## orthorhombic RuB2(110)/orthorhombic InS(010) interface, fit 2
ML-r2SCAN+rVV10 results
remark: this method failed a lab check
work of separation: 1.85 J/m²

## monoclinic Nb2Se(100)/orthorhombic PtGe2(110) interface
ML-r2SCAN+rVV10 results
remark: this method failed a lab check
work of separation: 1.58 J/m²

## rhombohedral PdCoO2(01-12)/cubic LaP(100) interface
ML-r2SCAN+rVV10 results
remark: this method failed a lab check
work of separation: 1.50 J/m²

## cubic Ni3Ge(111)/tetragonal HfO2(101) interface
ML-r2SCAN+rVV10 results
remark: this method failed a lab check
work of separation: 1.30 J/m²

## tetragonal TaRu(110)/cubic MgPd(111) interface
ML-r2SCAN+rVV10 results
remark: this method failed a lab check
work of separation: 3.54 J/m²

## cubic GaAs(110)/hexagonal AgAlO2(10-10) interface
ML-r2SCAN+rVV10 results
remark: this method failed a lab check
work of separation: 0.67 J/m²

## cubic Li(100)/orthorhombic Cu2CdSiS4(010) interface
ML-r2SCAN+rVV10 results
remark: this method failed a lab check
work of separation: 1.11 J/m²

## cubic Pd(100)/orthorhombic SrCO3(100) interface
ML-r2SCAN+rVV10 results
remark: this method failed a lab check
work of separation: 0.79 J/m²

## cubic LaTe(100)/hexagonal LaZn5(10-10) interface
ML-r2SCAN+rVV10 results
remark: this method failed a lab check
work of separation: 1.43 J/m²

## cubic TmNiSb(110)/rhombohedral KPrS2(10-14) interface
ML-r2SCAN+rVV10 results
remark: this method failed a lab check
work of separation: 0.89 J/m²

## monoclinic CuAl(001)/orthorhombic TiGe2(010) interface
ML-r2SCAN+rVV10 results
remark: this method failed a lab check
work of separation: 2.45 J/m²

## tetragonal Sr2Nb5O9(001)/cubic MnSe(100) interface
ML-r2SCAN+rVV10 results
remark: this method failed a lab check
work of separation: 1.21 J/m²

## cubic ScPd3(111)/rhombohedral Ba3V2O8(0001) interface, fit 3
ML-r2SCAN+rVV10 results
remark: this method failed a lab check
work of separation: 0.91 J/m²

## Fm-3m LiBr(110) on I-42d ZnSnSb2(110)
ML-r2SCAN+rVV10 results
remark: this method failed a lab check
work of separation: 0.37 J/m²

## hexagonal Hf(10-11)/cubic PaAs(100) interface
ML-r2SCAN+rVV10 results
remark: this method failed a lab check
work of separation: 2.87 J/m²

## cubic Rb2S(111)/tetragonal PdS(101) interface
ML-r2SCAN+rVV10 results
remark: this method failed a lab check
work of separation: 0.65 J/m²